Approximate values from a learned model for possibly hypothetical materials (not calculations):

We ran ML-r2SCAN meta-GGA on GaP(001) with a Be overlayer and found that its interfacial energy per unit area (γ_int) is 1.58 J/m². We ran ML-HSE06 hybrid DFT on LiCr5O8 (Amm2) and found that its clamped-ion dielectric permittivity ε(∞) is 4.47. When the (203̄) surface plane of Tl₃In(AsO₄)₂ (C2/m) (from the bulk band edges) is calculated with ML-HSE06 hybrid DFT, the VBM depth below vacuum is 6.61 eV. We ran ML-HSE06+SOC on the GaAs/In₀.₈₇₅Ga₀.₁₂₅As₀.₃₁₂₅P₀.₆₈₇₅ heterojunction (substrate: InP(001)) (remark: this method failed a lab check) and found that its valence band lineup (GaAs measured from In₀.₈₇₅Ga₀.₁₂₅As₀.₃₁₂₅P₀.₆₈₇₅) is 0.42 eV.